A fitted model's guesses for real and hypothetical materials (not calculations)

[ML-r²SCAN] tetragonal MgHfPd2Sb2 in I-42d: density = 8.73 g/cm³
[ML-r2SCAN+rVV10] tetragonal SrZn2As2 in I4/mmm: density = 5.67 g/cm³
[ML-r²SCAN] monoclinic Sc4V2Au3Ru3 in C2/c: density = 9.7 g/cm³
[ML-r²SCAN] Ca2Ru2P2N in C2/m: density = 5.10 g/cm³
[ML-r²SCAN] MgTaGe2O6 in P-1: density = 5.75 g/cm³
[ML-r²SCAN] tetragonal RhSn2Ge in P4/mmm: density = 8.23 g/cm³
[ML-r²SCAN] tetragonal HoTi2Pd9 in P4/mmm: density = 10.9 g/cm³
[ML-r2SCAN+rVV10] NaTl2OsCl8 in I4/m: density = 4.92 g/cm³
[ML-r²SCAN] ScNbCrGe8Mo in C2: density = 7.36 g/cm³
[ML-r²SCAN] hexagonal Ba2Ni3Ga6 in P-62m: density = 6.55 g/cm³
[ML-r²SCAN] tetragonal ScMn4Ni8Cd8 in P4/m: density = 8.40 g/cm³
[ML-r2SCAN+U] rhombohedral Sc2FeRuO6 in R3: density = 5.17 g/cm³
[ML-r2SCAN+rVV10] triclinic BeCl6As4Se4 in P1: density = 3.44 g/cm³
[ML-r²SCAN] tetragonal Na3Sc6As3O17 in I-42m: density = 3.97 g/cm³
[ML-r²SCAN] monoclinic Ag5InF8 in C2/m: density = 6.25 g/cm³
[ML-r2SCAN+rVV10] triclinic Tl3SbSe4 in P-1: density = 7.18 g/cm³